Predictions of a model fitted to DFT for known or invented materials:

1. film of Ba(110) on Pd2Si(10−11) (Fe2P type): ML-r2SCAN+rVV10 separation between the metal and substrate slabs 1.90 angstrom
2. film of Pb(001) on AlF3(11−20) (rhombohedral trifluoride type): ML-r2SCAN+rVV10 separation between the metal and substrate slabs 2.90 angstrom